Formula  Method  Remark  Density [g/cm³]
non-crystalline Mo46N22P7Pd25  ML-DFT-r2SCAN  a learned potential made the glass  9.23
amorphous Ni31Co18Fe46Zr5  ML-DFT-r2SCAN  a learned potential made the glass  8.20
amorphous In18Ge8Si5Se69  ML-r2SCAN+rVV10  a learned potential made the glass  4.67
a-Ga84Sb16  ML-r2SCAN+rVV10  a learned potential made the glass  5.81
a-B24Co63Ti13  ML-DFT-r2SCAN  a learned potential made the glass  7.58
non-crystalline Ge17Sb48Si18Te17  ML-r2SCAN+rVV10  a learned potential made the glass  5.40
non-crystalline SnO2-In2O3-Al2O3-SiO2 (25.3 mol% SiO2, 16.7 mol% In2O3 and 16.7 mol% Al2O3, balance SnO2)  ML-r2SCAN+rVV10  a learned potential made the glass  5.12
non-crystalline Ga7Ge6Te87  ML-r2SCAN+rVV10  a learned potential made the glass  5.58
non-crystalline In0.36Sn0.33Ga0.31O1.665  ML-r2SCAN+rVV10  a learned potential made the glass  6.37
non-crystalline Hf0.87Nb0.13O2.065  ML-r2SCAN+rVV10  a learned potential made the glass  8.83
amorphous W72N22Cu6  ML-DFT-r2SCAN  a learned potential made the glass  16.32
non-crystalline S21Te56Ti23  ML-r2SCAN+rVV10  a learned potential made the glass  4.87